Ba2AuZn4Sn3 in P-4m2; ML-r2SCAN meta-GGA; incompressibility: 53 GPa
Ca2SnI3 in P-3m1; ML-r2SCAN+rVV10; incompressibility: 17.3 GPa
Ti3NiO in Cmcm; ML-DFT-LDA; incompressibility: 202 GPa
BaMg2P2 in P-3m1; ML-r2SCAN meta-GGA; incompressibility: 55 GPa
Pd2Mg2In in P42/mnm; ML-r2SCAN meta-GGA; incompressibility: 92 GPa
Cu2Cd3O5 in C2/c; ML-r2SCAN+U; incompressibility: 146 GPa
AgMgSe in C2/m; ML-r2SCAN+rVV10; incompressibility: 43.9 GPa
CaY4N4 in P21/m; ML-r2SCAN meta-GGA; incompressibility: 111 GPa
Mo2GaBe in C2/m; ML-r2SCAN meta-GGA; incompressibility: 199 GPa
K6Sr2SnS2I2O4 in R3m; ML-r2SCAN meta-GGA; incompressibility: 27.9 GPa
UO in R-3m; ML-r2SCAN+rVV10; incompressibility: 147 GPa
VCr2 in Cmmm; ML-r2SCAN meta-GGA; incompressibility: 118 GPa